Surrogate-model predictions

Formula, Space group, System, Method, Remark, Result
zinc-blende GaAs, -, substitutional Na on the Ga site immediately neighbouring substitutional Cd on the Ga site, ML-predicted HSE06, shallow levels aren't counted, location of ε(-1/-2) above the valence band edge 0.42 eV
monoclinic HfO2, P21/c, In on the Hf sublattice in the first coordination shell of one Hf atom in an interstitial position, ML-predicted HSE06, shallow levels aren't counted, (+2/+1) level measured from the valence band maximum 3.98 eV